Note: every value here is a machine-learned estimate of the named method's result; none was calculated or measured. Some random noise has been added.

The relaxed separation work (lower of the values for leaving the impurity on the film or on the substrate) that ML-estimated r2SCAN+rVV10 assigns to the Sr(111)/Ta-ended ε-Fe2N-type Ta2N(10-11) interface with 9.4 atoms of B per square nanometre (remark: this method has passed no lab check, and failed one on pairs that react) is 3.07 J/m2.
The ML-estimated r2SCAN bulk-to-interface transfer energy (dopant energy at the best interface site minus that in the semiconductor) for the Ti2Pd/Ge(110) heterointerface hosting the Mn interstitial (remark: an idealized interface) is -2.9 eV.
Method: ML-estimated HSE06; property: neutral-pair binding energy; structure: a defect pair in Si (Fd-3m) with an extra S atom between lattice sites next to substitutional Zr on the Si site; value: about 2.2 eV.
ML-estimated r2SCAN segregation energy for amorphous Zr0.9Al0.1O1.95 on Si(001) with Al on a host lattice site at the interface (remark: an idealized interface; a learned potential made the glass): -0.5 eV.
Density functional theory with ML-estimated HSE06 puts the neutral-pair binding energy (positive when the pair is more stable than its separate neutral parts) for the nearest-neighbour configuration of a single Hf interstitial and the Sc_Si substitutional defect in SiGe at about 1.4 eV.
For a substitutional P atom at the interface of TaSn2 on SiGe(001) (remark: an idealized interface), we find the ML-estimated r2SCAN segregation energy (final minus initial energy as the dopant leaves the semiconductor interior for the best interface site) to be about -1.38 eV.
Based on ML-estimated r2SCAN, the minimum segregation energy (interface minus semiconductor interior, at the most favourable site) for a single Be atom replacing Si at the buried interface of HfNi2Si2-covered Si(111) (remark: an idealized interface) is estimated at -1.8 eV.
The ML-estimated r2SCAN dopant segregation energy (positive if the dopant prefers the semiconductor interior to every interface site) for a substitutional S atom at the ZrGe (FeB type)/Si(111) interface (remark: an idealized interface) is -2.7 eV.
Modelling Pt occupying one Zr site and Se on the O sublattice side by side in monoclinic ZrO2 (remark: all defects neutral) with ML-estimated HSE06, one finds that the defect-pair binding energy is 1.58 eV.
The relaxed separation work for Rh(001) deposited over a sheet density of 1.3e15 F atoms per cm² on HfO2(001) (tetragonal zirconia structure) (remark: not checked against measurements), according to ML-estimated r2SCAN, is 0.3 J/m2.
Going by ML-estimated r2SCAN, the impurity-modified work of separation for the W(110)/rock salt-type ZrN(001) junction incorporating a sheet density of 1.3e15 N atoms per cm² (remark: not checked against measurements) should be 2.7 J/m2.
